La$_8$PtAl$_2$ (C2/m, #12) was studied in ML-DFT (r2SCAN), where its lowest plasma frequency equals 2.00 eV.